Machine-learning estimates, not calculations

1. 2H-AlN, Ni_Al-Be_i pair: surrogate HSE06 pair binding energy at total charge 0 2.4 eV
2. α-Al2O3 (space group R-3c), complex of a missing Al atom and an extra, interstitial Cr atom: ML-estimated HSE06 (remark: shallow levels aren't counted) energy of the -1/-2 transition below the conduction band bottom 3.02 eV
3. HfZrO4 (space group Pc), 1NN complex of Ge on the Hf sublattice with Ta on the Zr sublattice, an ordered alloy: surrogate HSE06 (remark: shallow levels aren't counted) -3/-5 thermodynamic level (from VBM) 5.48 eV
4. GaSb, Hf_Ga-V_Ga pair, q = -2, zinc-blende: ML-predicted r2SCAN diffusion barrier 1.91 eV
5. rutile SnO2 (space group P42/mnm), nearest-neighbour configuration of S on the O sublattice and the Cu interstitial: ML-predicted HSE06 binding energy associated with S_O(+6) + Cu_i(+2) → S_O–Cu_i(+8) -2.87 eV
6. monoclinic HfO2, nearest-neighbour pair of interstitial Cu and Ni at a site normally held by Hf: estimated HSE06 charge-conserving binding energy for Ni_Hf(-2) + Cu_i(+2) → Ni_Hf–Cu_i(0) 1.98 eV
7. wurtzite GaN, Na at a Ga site next to a H_i interstitial: estimated HSE06 binding energy (positive if they attract) (Na_Ga(-2) + H_i(+1) → Na_Ga–H_i(-1)) 2.24 eV
8. 4H-SiC, Ti on C's site next to interstitial C: surrogate HSE06 energy lowering upon pairing, Ti_C(+2) + C_i(+2) → Ti_C–C_i(+4) 1.38 eV
9. zinc-blende InP, Te_P bound to a nearest-neighbour P vacancy in charge state +2: ML-estimated HSE06 rate-limiting migration barrier 2.54 eV
10. sinoite (Si2N2O), V_O-H_i complex: ML-estimated HSE06 (remark: shallow levels aren't counted) (0/-1) level measured from the valence band maximum 4.08 eV
11. cubic Y2O3, Cl_O-Ge_Y pair: ML-predicted HSE06 binding energy of the -4 complex 1.46 eV
12. 3C-GaP, extra C atom between lattice sites adjacent to an empty Ga lattice site: ML-estimated HSE06 binding energy (positive if they attract) (v_Ga(-1) + C_i(+1) → v_Ga–C_i(0)) 3.36 eV
13. hexagonal La2O3 (space group P-3m1), Sn_La substitutional defect next to Ca on the La sublattice: ML-HSE06 (remark: shallow levels aren't counted) transition level for -2/-4 relative to the VBM 4.96 eV
14. zinc-blende SiGe, F_Si substitutional defect adjacent to substitutional Sb on the Si site, an ordered alloy: ML-predicted HSE06 (remark: shallow levels aren't counted) thermodynamic charge transition level (+2/+1) from the valence band 0.42 eV
15. CaF2 (space group Fm-3m), substitutional Ge on the Ca site and a single F vacancy side by side: ML-HSE06 (remark: shallow levels aren't counted) transition level above valence band (+1/0) 6.82 eV
16. zinc-blende GaAs (space group F-43m), vacancy of As next to interstitial Li: ML-HSE06 charge-conserving binding energy for v_As(-1) + Li_i(+1) + 2 e⁻ → v_As–Li_i(-2) 0.98 eV